A fitted model's guesses for known or invented materials (not first-principles results)

* amorphous Sn₀.₆₇In₀.₂Al₀.₁₃O₁.₈₄: ML-r2SCAN+rVV10 (remark: a learned potential made the glass) energy of formation ΔEf -1.92 eV per atom
* Ni₀.₆₄B₀.₂₆Si₀.₁ glass: ML-DFT-r2SCAN (remark: a learned potential made the glass) energy of formation ΔEf -0.23 eV per atom
* amorphous Si67Hf29P4 oxide: ML-r2SCAN+rVV10 (remark: a learned potential made the glass) energy of formation ΔEf -3.12 eV per atom
* amorphous Zn47Mg25In17As11 oxide: ML-r2SCAN+rVV10 (remark: a learned potential made the glass) energy of formation ΔEf -1.94 eV per atom
* amorphous Ga52Sb8Se40: ML-r2SCAN+rVV10 (remark: a learned potential made the glass) energy of formation ΔEf -0.40 eV per atom
* amorphous Se₀.₅₈Te₀.₂₉Sb₀.₁₃: ML-r2SCAN+rVV10 (remark: a learned potential made the glass) energy of formation ΔEf 0.02 eV per atom
* amorphous silicon zirconium oxynitride (Si₀.₉₁Zr₀.₀₉O₁.₇₉₇N₀.₁₃₅): ML-r2SCAN+rVV10 (remark: a learned potential made the glass) energy of formation ΔEf -2.85 eV per atom
* amorphous Ta₀.₉₄Pb₀.₀₆Ox: ML-r2SCAN+rVV10 (remark: a learned potential made the glass) energy of formation ΔEf -2.97 eV per atom
* amorphous S₀.₈₂Se₀.₁₈: ML-r2SCAN+rVV10 (remark: a learned potential made the glass) energy of formation ΔEf 0.08 eV per atom
* amorphous Sn₀.₆₄In₀.₁₅Al₀.₁₃Zn₀.₀₈O₁.₇₈: ML-r2SCAN+rVV10 (remark: a learned potential made the glass) energy of formation ΔEf -1.91 eV per atom
* amorphous Fe67Al33 oxynitride with 41% N: ML-r2SCAN+rVV10 (remark: a learned potential made the glass) energy of formation ΔEf -1.61 eV per atom
* amorphous Hf₀.₈₆Zr₀.₁Y₀.₀₄Ox: ML-r2SCAN+rVV10 (remark: a learned potential made the glass) energy of formation ΔEf -3.73 eV per atom
* amorphous Si₀.₇₇P₀.₁₂Al₀.₁₁Ox: ML-r2SCAN+rVV10 (remark: a learned potential made the glass) energy of formation ΔEf -2.90 eV per atom
* amorphous Ta₀.₈₃In₀.₁₇Ox: ML-r2SCAN+rVV10 (remark: a learned potential made the glass) energy of formation ΔEf -2.88 eV per atom
* amorphous La54Sr30Al16 oxynitride with 16% N: ML-r2SCAN+rVV10 (remark: a learned potential made the glass) energy of formation ΔEf -3.03 eV per atom
* amorphous silicon aluminum strontium oxynitride (Si₀.₇₉Al₀.₁₂Sr₀.₀₉O₀.₄₁₁N₀.₉₅₉): ML-r2SCAN+rVV10 (remark: a learned potential made the glass) energy of formation ΔEf -1.66 eV per atom